Surrogate-model predictions for possibly hypothetical materials:

Sr$_{3}$Mg$_{14}$Zn$_{2}$Pt$_{8}$ (I4/mmm), (213) facet
functional: ML-r²SCAN
surface energy σ: 0.97 J/m²